Calculated results with some random noise added

rutile GeO2, 1NN complex of the Ga_Ge substitutional defect with Si at a site normally held by Ge | approximate HSE06 | transition level below conduction band (0/-1) 3.6 eV
low quartz (SiO2), vacancy on the Si sublattice with Sn substituting for Si as its nearest neighbour | approximate HSE06 (remark: Sn_Si–v_Si(0) may not be converged; Sn_Si–v_Si(-1) can rearrange into a lower defect; Sn_Si–v_Si can rearrange into a lower defect) | 0/-1 level below the conduction band minimum 4.5 eV
monoclinic Ga2O3, 1NN complex of Cl occupying one O site with one Ca atom in place of a host Ga atom | approximate HSE06 | charge transition level (+1/0) below the conduction band minimum 3.76 eV
BN [F-43m], Mg occupying one B site directly beside Mg on the B sublattice | approximate HSE06 | energy of the -1/-2 transition below the conduction band bottom 4.22 eV
zinc-blende GaAs, Te on the As sublattice paired with the V_Ga defect at nearest-neighbour distance | approximate HSE06 | 0/-1 thermodynamic level below the CBM 1.29 eV
monoclinic HfO2 [P21/c], vacancy of Hf next to interstitial Li | approximate HSE06 (remark: the atom fills the vacancy) | transition level below conduction band (-1/-3) 3.99 eV
hafnon, HfSiO4, Al_Si-Ti_Hf complex | approximate HSE06 | transition level below conduction band (-2/-3) 0.6 eV
2H-WS2 [P63/mmc], Cl on S's site next to O on S's site | approximate HSE06 (remark: at or just beyond a band edge in HSE06) | transition level below conduction band (0/-1) 0.11 eV
baddeleyite (ZrO2), zirconium vacancy | approximate HSE06 (remark: the host may rearrange around v_Zr(-1); v_Zr can rearrange into a lower defect) | depth of the -1/-4 level below the CBM 3.38 eV
bixbyite In2O3, C_O-Sn_In pair | approximate HSE06 (remark: at or just beyond a band edge in HSE06) | charge transition level (0/-1) below the conduction band minimum -0.38 eV
HfZrO4 [Pc], nearest-neighbor pair of Mg in place of one Hf atom and La replacing a Hf atom, an ordered alloy | approximate HSE06 | -1/-3 transition level relative to the CBM (downward) 3.99 eV
sinoite (Si2N2O), phosphorus on the silicon site paired with phosphorus replacing a silicon atom | approximate HSE06 | CBM-referenced depth of ε(+2/0) 2.97 eV
wurtzite GaN, substitutional O on the N sublattice next to the Ga vacancy | approximate HSE06 | distance of the +1/0 level below the conduction band 2.38 eV
cubic Sc2O3 [Ia-3], Mg occupying one Sc site in the first coordination shell of the H_i defect | approximate HSE06 | energy of the 0/-2 transition below the conduction band bottom 1.65 eV
wurtzite AlN, Si on Al's site next to Y on Al's site | approximate HSE06 | E_C − ε(+1/0) 0 eV